{"formula": "Ba3Nb6Si4Te26", "sg": "P-62m, no. 189", "xc": "ML-HSE06 hybrid DFT", "electronic permittivity": 11.5}
{"formula": "Li4AlCr3O8", "sg": "P2/m, no. 10", "xc": "ML-r2SCAN+U and HSE06", "electronic permittivity": 3.81}
{"formula": "Y2IrO6", "sg": "P42/mnm, no. 136", "xc": "ML-r2SCAN and HSE06", "electronic permittivity": 5.62}
{"formula": "Y3CuSnS7", "sg": "P63", "xc": "ML-r2SCAN meta-GGA", "electronic permittivity": 7.03}
{"formula": "Be2GaTeSe3", "sg": "Pbcm", "xc": "ML-r2SCAN+U and HSE06", "electronic permittivity": 6.60}
{"formula": "TlYB2O6", "sg": "C2/m, no. 12", "xc": "ML-r2SCAN0", "electronic permittivity": 3.44}
{"formula": "Ca7SrTi16O40", "sg": "Fmm2, no. 42", "xc": "ML-r2SCAN meta-GGA", "electronic permittivity by r2SCAN": 4.47}
{"formula": "ZnSnF6", "sg": "R-3", "xc": "ML-HSE06 hybrid DFT", "electronic permittivity": 2.18}
{"formula": "SrSnSi3O9", "sg": "P-6c2, no. 188", "xc": "ML-HSE06, on the structure from r2SCANh", "electronic permittivity in HSE06": 2.63}
{"formula": "CsRbCd3In3Ag3S10", "sg": "Cm", "xc": "ML-r2SCAN meta-GGA", "electronic permittivity by r2SCAN": 5.45}
{"formula": "MgCr2SeS3", "sg": "Cm, no. 8", "xc": "ML-r2SCAN+U and HSE06", "electronic permittivity": 7.36}
{"formula": "VP2O7", "sg": "P212121", "xc": "ML-HSE06 hybrid DFT", "electronic permittivity": 3.08}
{"formula": "CaCdSe2", "sg": "Pmn21", "xc": "ML-HSE06, on the structure from r2SCAN", "electronic permittivity in HSE06": 5.04}
{"formula": "calcium selenate", "sg": "Pnma, no. 62", "xc": "ML-r2SCANh", "electronic permittivity": 2.77}
{"formula": "C9H8BrIOSe", "sg": "P21", "xc": "ML-r2SCAN meta-GGA", "electronic permittivity by r2SCAN": 3.34}
{"formula": "Ba4PtS3", "sg": "Pm-3m, no. 221", "xc": "ML-HSE06 hybrid DFT", "electronic permittivity": 5.40}